Estimated by a model fitted to DFT

Compound	Method	Remark	Ideal work of separation (W_sep) [J/m2]
cubic ZrC(100)/B1 NaI(100) stack	surrogate r2SCAN+rVV10	this method failed a lab check: work of separation	0.39